# Properties predicted by machine learning (not first-principles results)

| crystal | symmetry | functional | energy offset between the first and second valence bands [eV] |
|---|---|---|---|
| Cs2CdICl3 | Amm2, #38 | ML-r²SCAN+rVV10 | 0.03 |
| Sr2SF2 | P-3m1, #164 | ML-r²SCAN | 0.00 |
| Fr2Rb8Li3Cd3Br19 | P-1 | ML-r²SCAN+rVV10 | 0.01 |
| LiBO2 (lithium metaborate) | R-3c, #167 | ML-r²SCAN | 0.01 |
| B14H15PO | P-1 | ML-r²SCAN+rVV10 | 0.01 |
| C20H10Te4 | P-1 | ML-r²SCAN+rVV10 | 0.38 |
| Si14H10BrN3O3 | P1 | ML-r²SCAN+rVV10 | 0.19 |
| As7SF27 | P21/c, #14 | ML-r²SCAN+rVV10 | 0.00 |